formula  space group  method  result
monoclinic PdAl4Au  #11  ML-r2SCAN meta-GGA  predicted band gap E_g 0.00 eV
orthorhombic Cs2ZnH4  #62  ML-HSE06 hybrid DFT  high-frequency dielectric constant ε_∞ 2.98